Machine-learning estimates, not calculations

According to ML-estimated r²SCAN+rVV10, β-Ag₂MoO₄ (110)/monoclinic LaTaO₄ (100) has a work of separation of 0.97 J/m2. At the ML-estimated r²SCAN+rVV10 level, hexagonal Mg (0001)/orthorhombic Cu₂SnTe₃ (121) shows a work of separation of 1.07 J/m2. At the ML-estimated r²SCAN+rVV10 level, Immm V3B4(110) on Fm-3m Tl2PtCl6(100) (remark: this method failed a lab check: work of separation) shows a work of separation of 0.69 J/m2. According to ML-estimated r²SCAN+rVV10, rock-salt ThSe (100)/orthorhombic Ni₂Ge (100) has a work of separation of 2.24 J/m2. At the ML-estimated r²SCAN+rVV10 level, I41/amd WB(001) on Pm-3m TbMg(110) shows a work of separation of 3.18 J/m2. According to ML-estimated r²SCAN+rVV10, Pm-3m PbTiO3(100) on I-42m Cu2CdGeTe4(001) has a work of separation of 0.66 J/m2. According to ML-estimated r²SCAN+rVV10, Fm-3m Al(111) on P42/mnm GeO2(100) (remark: this method failed a lab check: work of separation) has a work of separation of 1.67 J/m2. According to ML-estimated r²SCAN+rVV10, P63/mmc NbSe2(0001) on I4/mmm SrO2(001) (remark: this method failed a lab check: work of separation) has a work of separation of 0.4 J/m2. At the ML-estimated r²SCAN+rVV10 level, hexagonal MgB₂ (101̄0)/tetragonal ZrO₂ (100) (remark: this method failed a lab check: work of separation) shows a work of separation of 2.44 J/m2. At the ML-estimated r²SCAN+rVV10 level, tetragonal BiOBr (001)/tetragonal CaHI (001) shows a work of separation of 0.33 J/m2. According to ML-estimated r²SCAN+rVV10, hexagonal TaS₂ (0001)/hexagonal Ru₇B₃ (101̄0) has a work of separation of 2.06 J/m2. According to ML-estimated r²SCAN+rVV10, Fm-3m Ir(111) on R-3m KErTe2(10-14) (remark: this method failed a lab check: work of separation) has a work of separation of 1.62 J/m2. At the ML-estimated r²SCAN+rVV10 level, cubic Ar (100)/tetragonal LiOH (001) shows a work of separation of 0.1 J/m2. At the ML-estimated r²SCAN+rVV10 level, Pnma GdGaO3(100) on Pnma Ca2Sn(001) shows a work of separation of 1.38 J/m2. At the ML-estimated r²SCAN+rVV10 level, fluorite-type PrH₂ (110)/orthorhombic NbB (001) shows a work of separation of 2.24 J/m2. According to ML-estimated r²SCAN+rVV10, tetragonal BaHI (001)/tetragonal CaO₂ (001) has a work of separation of 0.22 J/m2. At the ML-estimated r²SCAN+rVV10 level, P63/mmc Cr2AlC(10-10) on Pmn21 TaIrTe4(001) shows a work of separation of 0.8 J/m2. At the ML-estimated r²SCAN+rVV10 level, cubic CsF (100)/tetragonal Ba₄As₂O (001) shows a work of separation of 0.45 J/m2. At the ML-estimated r²SCAN+rVV10 level, tetragonal Sr₃Ti₂O₇ (001)/tetragonal AlInP₂ (112) [zincblende (110)] shows a work of separation of 0.81 J/m2. At the ML-estimated r²SCAN+rVV10 level, cubic TaIr₃ (100)/cubic ScAl₃ (100) shows a work of separation of 6.59 J/m2. At the ML-estimated r²SCAN+rVV10 level, hexagonal Zn (101̄0)/CsCl-type NdCd (110) shows a work of separation of 1.86 J/m2. At the ML-estimated r²SCAN+rVV10 level, hcp Os (101̄0)/L12 HfIr₃ (100) shows a work of separation of 6.43 J/m2. According to ML-estimated r²SCAN+rVV10, Cmcm LaRh(010) on P-3m1 MgAl2C2(0001) (remark: this method failed a lab check: work of separation) has a work of separation of 1.59 J/m2. At the ML-estimated r²SCAN+rVV10 level, Pa-3 PdSb2(100) on P-3m1 Co2AlSi2(11-20) shows a work of separation of 1.67 J/m2.